Properties predicted by machine learning (not calculations)

Q: What does ML-r2SCAN+rVV10 give for amorphous Sr22Sn11.4Ge7.3O59.3 (remark: a learned potential made the glass)?
A: The formation energy is -2.46 eV/atom.

Q: What does ML-r2SCAN+rVV10 give for amorphous Sn13.7Ga11.4In8.8Zn4.2O61.9 (remark: a learned potential made the glass)?
A: The formation energy is -1.81 eV/atom.

Task: estimate the ML-r2SCAN+rVV10 result for amorphous Ti51Nb34W15 oxide (remark: a learned potential made the glass).
Answer: formation energy -2.94 eV/atom

Task: estimate the ML-r2SCAN+rVV10 result for amorphous Hf96La4 oxynitride with 50% N (remark: a learned potential made the glass).
Answer: formation energy -2.70 eV/atom

Q: What does ML-DFT-r2SCAN give for amorphous Fe46Pb54 (remark: a learned potential made the glass)?
A: The formation energy is 0.24 eV/atom.

Q: What does ML-r2SCAN+rVV10 give for amorphous oxygen-hydrogen (89 at.% O and 11 at.% H, 2.298 g/cc) (remark: a learned potential made the glass)?
A: The formation energy is -0.52 eV/atom.

Task: estimate the ML-r2SCAN+rVV10 result for amorphous Sn20.9Si9.4Ba2.4Zn2.1O65.2 (remark: a learned potential made the glass).
Answer: formation energy -2.13 eV/atom

Q: What does ML-r2SCAN+rVV10 give for amorphous (Ti0.49Si0.36Hf0.15)O2 (remark: a learned potential made the glass)?
A: The formation energy is -3.22 eV/atom.

Q: What does ML-r2SCAN+rVV10 give for amorphous germanium-tellurium-selenium (44 at.% Ge, 19 at.% Te and 37 at.% Se) (remark: a learned potential made the glass)?
A: The formation energy is -0.07 eV/atom.

Q: What does ML-r2SCAN+rVV10 give for amorphous Ti66Zr34 oxide (remark: a learned potential made the glass)?
A: The formation energy is -3.43 eV/atom.

Q: What does ML-r2SCAN+rVV10 give for amorphous (Sn0.54Ti0.46)O2 (remark: a learned potential made the glass)?
A: The formation energy is -2.48 eV/atom.

Q: What does ML-DFT-r2SCAN give for amorphous iron-cobalt-zirconium-boron (33 at.% Fe, 30 at.% Co, 17 at.% Zr and 20 at.% B) (remark: a learned potential made the glass)?
A: The formation energy is -0.09 eV/atom.

Q: What does ML-r2SCAN+rVV10 give for amorphous Sn53In23Si13Zn11 oxide (remark: a learned potential made the glass)?
A: The formation energy is -1.90 eV/atom.

Task: estimate the ML-r2SCAN+rVV10 result for amorphous Zr10.1La8.6Nb7.6W5.4O68.3 (remark: a learned potential made the glass).
Answer: formation energy -3.24 eV/atom

Q: What does ML-r2SCAN+rVV10 give for amorphous Mg52Sn28Al12Ga8 oxide (remark: a learned potential made the glass)?
A: The formation energy is -2.46 eV/atom.

Task: estimate the ML-r2SCAN+rVV10 result for amorphous Al53Mg23Ca19B5 oxide (remark: a learned potential made the glass).
Answer: formation energy -3.15 eV/atom

Q: What does ML-r2SCAN+rVV10 give for amorphous Si22.5P6Y2.6B2O66.9 (remark: a learned potential made the glass)?
A: The formation energy is -2.88 eV/atom.

Q: What does ML-r2SCAN+rVV10 give for amorphous Mg50Ca31Fe19 oxide (remark: a learned potential made the glass)?
A: The formation energy is -2.77 eV/atom.

Q: What does ML-r2SCAN+rVV10 give for amorphous indium-germanium-phosphorus-tellurium (61 at.% In, 7 at.% Ge, 11 at.% P and 21 at.% Te) (remark: a learned potential made the glass)?
A: The formation energy is -0.12 eV/atom.

Q: What does ML-r2SCAN+rVV10 give for amorphous (Ti0.49Ge0.43Si0.08)O2 (remark: a learned potential made the glass)?
A: The formation energy is -2.57 eV/atom.

Q: What does ML-r2SCAN+rVV10 give for amorphous Al27.6Sr15.5O56.9 (remark: a learned potential made the glass)?
A: The formation energy is -3.26 eV/atom.

Task: estimate the ML-r2SCAN+rVV10 result for amorphous Ti17.1Al16Ta2.5O64.4 (remark: a learned potential made the glass).
Answer: formation energy -3.24 eV/atom

Q: What does ML-r2SCAN+rVV10 give for amorphous Hf17.6Ta12.2Ba2.2O67.9 (remark: a learned potential made the glass)?
A: The formation energy is -3.45 eV/atom.

Task: estimate the ML-r2SCAN+rVV10 result for amorphous Ge5Te74Se21 (remark: a learned potential made the glass).
Answer: formation energy 0.09 eV/atom